# ML estimates (not first-principles results)

1. Te–Se glass (75 at.% Te and 25 at.% Se): ML-r2SCAN+D3 (remark: a learned potential made the glass) formation energy 0.10 eV/atom
2. Au16 Nb4 Pd1 Sn1 (space group C2/m, monoclinic): ML-DFT (r2SCAN) formation energy -0.11 eV/atom
3. Hf1 Ni1 O7 Si2 (space group C2, monoclinic): ML-PBEsol+U electronic permittivity 3.60
4. Sc(0001) deposited on N-terminated Ta$_2$N(11$\bar{2}$1): ML-r2SCAN+rVV10 (remark: this method failed a lab check) work of separation 3.85 J/m²
5. TaAsO4 (space group Pna21): ML-DFT (r2SCAN) electronic permittivity by r2SCAN 4.76
6. Pt(001) on HfGeO4(112) (scheelite structure): ML-r2SCAN+rVV10 with HSE06 band edges electron barrier 3.30 eV
7. Sc$_2$Se$_9$(010) [P$\bar{1}$] covered by TiO$_2$(110) [P4$_2$/mnm]: ML-r2SCAN+rVV10 with HSE06 band edges valence offset (film less substrate) -2.31 eV
8. amorphous In34Se46Te20: ML-r2SCAN+rVV10 (remark: a learned potential made the glass) density 5.55 g/cm³